Surrogate-model predictions

{"formula": "Pd4S(110)/tetragonal MoO2(100)", "xc": "estimated r2SCAN+rVV10", "ideal work of separation (W_sep) [J m⁻²]": 1.41}
{"formula": "Fm-3m CoO(100) on Fm-3m CaF2(110)", "xc": "estimated r2SCAN+rVV10", "ideal work of separation (W_sep) [J m⁻²]": 0.67}